# Machine-learning estimates for materials that may not exist (not first-principles results)

Sr4AlPt3 [Pmm2] by ML-r2SCAN meta-GGA → universal anisotropy index 0.35
CoSn5AsP2 [P4/mmm] by ML-r2SCAN meta-GGA → universal anisotropy index 0.94
Hf2Ni3As [P6_3/mmc] by ML-r2SCAN meta-GGA → universal anisotropy index 0.108
ErFe4Pt8 [I4/mmm] by ML-r2SCAN meta-GGA → universal anisotropy index 0.51
Cu2SnTe3 [Imm2] by ML-r2SCAN+rVV10 → universal anisotropy index 0.90
LiGdP4O12 [C2/c] by ML-r2SCAN meta-GGA → universal anisotropy index 0.65
Ca3Te2S [P-3m1] by ML-r2SCAN+rVV10 → universal anisotropy index 0.36
YBO3 [R-3c] by ML-r2SCAN+U → universal anisotropy index 1.45
YMg20Nb10Al2V2 [Fd-3m] by ML-r2SCAN meta-GGA → universal anisotropy index 0.260
Cd(TaO3)3 [Cc] by ML-r2SCAN meta-GGA → universal anisotropy index 0.58
Mg2ScNbO6 [R3] by ML-r2SCAN meta-GGA → universal anisotropy index 0.088
Cs2Li4B3H15 [I4122] by ML-r2SCAN meta-GGA → universal anisotropy index 0.33
PdTeSe [P-3m1] by ML-r2SCAN+rVV10 → universal anisotropy index 1.32
LaAl3Ge3Au [P-1] by ML-r2SCAN meta-GGA → universal anisotropy index 0.90
CoFeSi4 [R-3m] by ML-r2SCAN meta-GGA → universal anisotropy index 0.73
Mg7Ag7Hg3RuRh2 [P222_1] by ML-r2SCAN meta-GGA → universal anisotropy index 0.99